Estimates for ideal, clean interfaces

{"formula": "P63/mmc Dy(10-11) on P63/mmc Re(10-10)", "xc": "ML-r2SCAN+rVV10", "work of separation W_sep [J/m²]": 3.92}
{"formula": "Fd-3m YNi2(100) on Fm-3m InTe(100)", "xc": "ML-r2SCAN+rVV10", "work of separation W_sep [J/m²]": 2.15}
{"formula": "body-centered cubic V (110) covered by hexagonal V2AlC (10-10)", "xc": "ML-r2SCAN+rVV10", "work of separation W_sep [J/m²]": 4.22}
{"formula": "trigonal CaMg2Sb2 (0001) covered by body-centered cubic W (100)", "xc": "ML-r2SCAN+rVV10", "remark": "this method failed a lab check: work of separation", "work of separation W_sep [J/m²]": 2.43}
{"formula": "Fm-3m Co2MnGa(110) on Ibam Ba2ZnAs2(010)", "xc": "ML-r2SCAN+rVV10", "remark": "this method failed a lab check: work of separation", "work of separation W_sep [J/m²]": 1.27}
{"formula": "cubic ZrC (100) covered by tetragonal YSi2 (001)", "xc": "ML-r2SCAN+rVV10", "work of separation W_sep [J/m²]": 2.28}
{"formula": "body-centered cubic Li (110) covered by hexagonal WC (11-20)", "xc": "ML-r2SCAN+rVV10", "work of separation W_sep [J/m²]": 2.55}
{"formula": "tetragonal Si3Ge (110) [diamond structure (100)] covered by orthorhombic perovskite SrNbO3 (100)", "xc": "ML-r2SCAN+rVV10", "remark": "this method failed a lab check: work of separation", "work of separation W_sep [J/m²]": 1.91}